ML-r²SCAN gives Li3USn2S6 in C2/m a ratio of bulk to shear moduli (K/G) of 1.75.

ML-r²SCAN gives Na₂ZnGeS₄ in Cc a ratio of bulk to shear moduli (K/G) of 2.64.

ML-r²SCAN gives Ho5Re2In12 in C2/m a ratio of bulk to shear moduli (K/G) of 1.94.

ML-r²SCAN gives HgSnMoO₆ in Pc a ratio of bulk to shear moduli (K/G) of 2.87.

ML-r²SCAN predicts that BaCaAl4O8 in P-31m has a ratio of bulk to shear moduli (K/G) of 1.87.

ML-r²SCAN predicts that HfZrAl₄ in F4̄3m has a ratio of bulk to shear moduli (K/G) of 1.185.

ML-r2SCAN+rVV10 gives C₈H₈O₄Cd in P1̄ a ratio of bulk to shear moduli (K/G) of 2.16.

ML-r2SCAN+U predicts that NiCr2Pt3(SbO4)6 in P1 has a ratio of bulk to shear moduli (K/G) of 2.11.